## Al<sub>4</sub>Ge<sub>3</sub>Pt in Pmm2
ML-r²SCAN results
sunlight absorbed by an opaque piece: 45 %

## Heusler AlHfRu<sub>2</sub>
ML-r²SCAN results
sunlight absorbed by an opaque piece: 50 %

## AgSe<sub>3</sub>Ta in Cmcm
ML-r²SCAN results
sunlight absorbed by an opaque piece: 63 %

## AuBa<sub>2</sub>Bi<sub>2</sub>Mg in P-6m2
ML-r²SCAN+rVV10 results
sunlight absorbed by an opaque piece: 60 %

## CdSc<sub>2</sub>Te<sub>4</sub> in Fd-3m
ML-r²SCAN+rVV10 results
sunlight absorbed by an opaque piece: 67 %

## ordered NiTe<sub>0.5</sub>S<sub>1.5</sub> in R-3m
ML-r²SCAN+rVV10 results
sunlight absorbed by an opaque piece: 42 %

## Co<sub>4</sub>SeZr in F-43m
ML-r²SCAN results
sunlight absorbed by an opaque piece: 41 %

## BiGa<sub>2</sub>Y<sub>6</sub> in Immm
ML-r²SCAN results
sunlight absorbed by an opaque piece: 48 %

## La<sub>2</sub>NPdZr in P4/mmm
ML-r²SCAN results
sunlight absorbed by an opaque piece: 46 %

## AgGe<sub>2</sub>Te<sub>4</sub> in P-42m
ML-r²SCAN+rVV10 results
sunlight absorbed by an opaque piece: 65 %

## Cu2Zn4Al in Cmmm
ML-r²SCAN results
sunlight absorbed by an opaque piece: 25 %

## CuPd<sub>4</sub>Zn<sub>5</sub> in P4/mmm
ML-r²SCAN results
sunlight absorbed by an opaque piece: 27 %